A fitted model's guesses for possibly hypothetical materials (not first-principles results).

Within ML-r2SCAN meta-GGA, hexagonal rubidium hexafluorosilicate in P6₃mc, no. 186 is found to have an ε(0) of 5.14.
Within ML-r2SCANh, Li4Mg2SiSe2 in P-3m1 is found to have an ε(0) of 13.4.
monoclinic CuNiV₄O₁₂ in C2, no. 5 was studied in ML-r2SCAN+U and HSE06, where its ε(0) equals 9.3.
Within ML-r2SCAN meta-GGA, tetragonal Cs₂MgAuAs in P4/nmm, no. 129 is found to have an ε(0) of 12.6.
orthorhombic CsFeBP₃O₁₁ in Pnma, no. 62 was studied in ML-r2SCAN+U and HSE06, where its ε(0) equals 6.8.
Within ML-r2SCAN+U and HSE06, triclinic CrW₇(P₂O₇)₈ in P1̄, no. 2 is found to have an ε(0) of 7.4.
orthorhombic Ca₃La₄Gd₂Te₁₂ in Cmcm, no. 63 was studied in ML-r2SCAN and r2SCAN+rVV10, where its ε(0) equals 17.5.
Within ML-r2SCAN meta-GGA, trigonal K₂Ga₂Sb₂O₇ in P3̄m1, no. 164 is found to have an ε(0) of 7.7.
Within ML-r2SCAN and HSE06, tetragonal yttrium fluoroselenide in P4/nmm, no. 129 is found to have an ε(0) of 16.2.
Within ML-r2SCAN+U, with HSE06's ε∞, rhombohedral CuFe₃O₆ in R3, no. 146 is found to have an ε(0) of 22.3.
As2S3 in P-1 was studied in ML-r2SCAN and r2SCAN+rVV10, where its ε(0) equals 8.0.
monoclinic K₁₅V₂As₃O₂₀ in C2, no. 5 was studied in ML-r2SCAN meta-GGA, where its ε(0) equals 8.0.
Zn3SeS2 in P4/mmm was studied in ML-HSEsol, where its ε(0) equals 15.2.
Within ML-r2SCAN and HSE06, triclinic BaLa₅Er₉PtS₂₃ in P1̄, no. 2 is found to have an ε(0) of 18.5.
Within ML-r2SCAN meta-GGA, trigonal GeLa₄Ti₄O₁₅ in P3̄c1, no. 165 is found to have an ε(0) of 94.
Ca2Sn3O8 in C2/m was studied in ML-r2SCAN meta-GGA, where its ε(0) equals 9.1.
Within ML-r2SCAN and r2SCAN+rVV10, monoclinic AuBiS₂ in C2/c, no. 15 is found to have an ε(0) of 19.9.
cubic K₂LiAlCl₆ in Fm3̄m, no. 225 was studied in ML-r2SCAN meta-GGA, where its ε(0) equals 9.0.
MnAlTi5TaO16 in P-1 was studied in ML-PBEsol+U, where its ε(0) equals 51.3.
CeTi2O6 in C2/c was studied in ML-r2SCAN meta-GGA, where its ε(0) equals 45.0.
Within ML-r2SCAN meta-GGA, CaGeTe2 in R-3m is found to have an ε(0) of 88.
Within ML-r2SCAN meta-GGA, tetragonal Al₂GeS in I4̄2d, no. 122 is found to have an ε(0) of 12.1.
K2B6H6 in Fm-3m was studied in ML-r2SCAN meta-GGA, where its ε(0) equals 4.58.
Ba2(NO3)(OH)3 in P-62m was studied in ML-r2SCAN meta-GGA, where its ε(0) equals 8.7.
monoclinic La₂WO₆ in C2/c, no. 15 was studied in ML-r2SCAN meta-GGA, where its ε(0) equals 19.7.
Within ML-r2SCAN and r2SCAN+rVV10, tetragonal Ga₂SiTe₅ in I4̄2d, no. 122 is found to have an ε(0) of 12.2.
ScGdO3 in R-3c was studied in ML-r2SCAN meta-GGA, where its ε(0) equals 38.4.
Within ML-r2SCAN meta-GGA, orthorhombic LaTb₃Pb₂C₂O₁₂ in Cmc2₁, no. 36 is found to have an ε(0) of 18.7.
Within ML-r2SCAN and HSE06, monoclinic Zn₃Sn₆P₄C₃O₂₅ in Cm, no. 8 is found to have an ε(0) of 14.2.
Cu2InAlTe4 in I-4 was studied in ML-r2SCAN and r2SCAN+rVV10, where its ε(0) equals 11.8.
MgBeSe2 in Pna21 was studied in ML-r2SCAN meta-GGA, where its ε(0) equals 7.5.
Gd2SiO5 in P21/c was studied in ML-r2SCAN and r2SCAN+rVV10, where its ε(0) equals 14.1.